Estimates, from a fitted model

# ML-estimated Poisson's ratio σ; ML-estimated shear modulus [GPa]; ML-estimated formation enthalpy [eV atom⁻¹]; ML-estimated total thermal conductivity [W/(m K)]; ML-estimated volume per atom [Å³ per atom]
Al₃Ti₃Ta₂N₂ 0.23, 115, -1.0, 14, 13.69
Ca3As2 0.26, 24.8, -1.3, 2.8, 28.2
Fe₈V₃N₄ 0.30, 99, -0.41, 10, 10.00
ZrSr₄P₄ 0.26, 27.9, -1.3, 1.7, 27.6
In₂Dy₂BaO₇ 0.29, 68, -3.0, 2.4, 14.24
NbMoSi (Im3̄m, cubic) 0.26, 128, -0.55, 16, 15.18